Estimated by a model fitted to DFT

[ML-HSE] diamond-cubic germanium (Fd-3m), interstitial F paired with a substitutional Sn impurity (remark: shallow levels aren't counted): charge-state transition level (+1/-1) referenced to the VBM = 0.12 eV
[ML-estimated HSE] MgO (Fm-3m), Mn on Mg's site next to P on O's site: association energy (Mn_{Mg}^-1 + P_{O}^-1 -> (Mn_{Mg}-P_{O})^-2, isolated defects minus complex) = 0.45 eV
[ML-estimated r²SCAN] wurtzite gallium nitride, interstitial Mn (Mn_{i}) diffusion, +4 charge state: migration barrier = 1.9 eV
[ML-estimated HSE] rutile titanium dioxide, Mn-on-Ti substitution paired with a Mg-on-Ti substitution: association energy (Mg_{Ti}^0 + Mn_{Ti}^+1 -> (Mg_{Ti}-Mn_{Ti})^+1, isolated defects minus complex) = 0.32 eV
[surrogate HSE] bixbyite In2O3 (Ia-3), Te on O's site next to interstitial Mn: association energy (Te_{O}^+4 + Mn_{i}^+4 -> (Te_{O}-Mn_{i})^+8, isolated defects minus complex) = -3.09 eV
[ML-estimated HSE] cubic Y2O3 (Ia-3), Mo on Y's site next to a vacancy of O: association energy (Mo_{Y}^0 + V_{O}^0 -> (Mo_{Y}-V_{O})^0, isolated defects minus complex) = 0.84 eV
[ML-predicted HSE] monoclinic zirconium dioxide (P2_1/c), S-on-O substitution paired with a C-on-O substitution (remark: shallow levels aren't counted): charge-state transition level (+6/+4) referenced to the VBM = 2.59 eV
[estimated HSE] wurtzite zinc oxide, interstitial Cu paired with interstitial Cl: association energy (neutral defects, isolated defects minus complex) = -0.23 eV
[surrogate HSE] β-silicon nitride, Mg-on-Si substitution paired with a K-on-Si substitution: association energy (K_{Si}^-2 + Mg_{Si}^-2 -> (K_{Si}-Mg_{Si})^-4, isolated defects minus complex) = -1.09 eV
[ML-estimated HSE] IGZO (P2/m), native O interstitial paired with a Zr-on-In substitution, ordered alloy (remark: shallow levels aren't counted): charge-state transition level (+2/+1) referenced to the VBM = 0.29 eV
[ML-predicted HSE] wurtzite aluminum nitride (P6_3mc), Sc-on-Al substitution paired with a P-on-N substitution (remark: shallow levels aren't counted): charge-state transition level (+3/+2) referenced to the VBM = 0.37 eV
[ML-predicted HSE] tetragonal STO (I4/mcm), antisite O on the Ti sublattice paired with a Fe-on-Ti substitution (remark: shallow levels aren't counted): charge-state transition level (-2/-3) under the CBM = 0.5 eV
[ML-HSE] zinc-blende boron arsenide, diffusion of the Na_{B}-V_{B} complex, +1 charge state: migration barrier = 3.63 eV
[ML-estimated HSE] rhombohedral perovskite LAO, La vacancy paired with a Ti-on-La substitution: association energy (Ti_{La}^+1 + V_{La}^+1 -> (Ti_{La}-V_{La})^+2, isolated defects minus complex) = 0.52 eV
[estimated HSE] 4H-SiC (P63mc), B on C's site next to N on Si's site (remark: shallow levels aren't counted): charge-state transition level (0/-1) under the CBM = 0.43 eV
[estimated HSE] α-quartz silica (P3_221), interstitial Na paired with interstitial K: association energy (neutral defects, isolated defects minus complex) = 3.65 eV
[surrogate HSE] monoclinic hafnia (P2_1/c), interstitial Cr paired with a Ta-on-Hf substitution: association energy (Ta_{Hf}^0 + Cr_{i}^-1 -> (Ta_{Hf}-Cr_{i})^-1, isolated defects minus complex) = 0.61 eV
[ML-HSE] carbon (Fd-3m), interstitial N paired with a native C interstitial: association energy (neutral defects, isolated defects minus complex) = 4.86 eV
[surrogate HSE] rutile germania (P4_2/mnm), Ga-on-O substitution paired with a F-on-O substitution: association energy (F_{O}^+1 + Ga_{O}^+5 -> (F_{O}-Ga_{O})^+6, isolated defects minus complex) = -1.16 eV
[estimated HSE] 2H-tungsten disulfide, interstitial Be paired with a Mg-on-W substitution: association energy (Fermi level at the valence band maximum, isolated defects minus complex) = 1.76 eV
[ML-estimated HSE] zinc-blende aluminum arsenide (F-43m), Sn-on-Al substitution paired with a N-on-As substitution: association energy (Fermi level at the valence band maximum, isolated defects minus complex) = 0.06 eV
[ML-predicted HSE] alpha-Al2O3 (R-3c), Sb on Al's site next to interstitial N: association energy (Sb_{Al}^+2 + N_{i}^-1 -> (Sb_{Al}-N_{i})^+1, isolated defects minus complex) = 1.72 eV
[estimated HSE] zinc-blende cadmium telluride, interstitial H paired with a B-on-Cd substitution: association energy (neutral defects, isolated defects minus complex) = 1.52 eV
[ML-HSE] disilicon dinitride oxide (Cmc2_1), P-on-N substitution paired with a B-on-Si substitution: association energy (B_{Si}^+1 + P_{N}^+1 -> (B_{Si}-P_{N})^+2, isolated defects minus complex) = 3.03 eV